Surrogate-model predictions

1. monoclinic HfO2, B at a Hf site next to Mg in place of one Hf atom: estimated HSE06 binding energy for E_F pinned at mid-gap 0.04 eV